- hexagonal GeO<sub>4</sub>SrZn(10-10) (space group P6<sub>3</sub>): ML-r²SCAN+rVV10 ionization potential 5.73 eV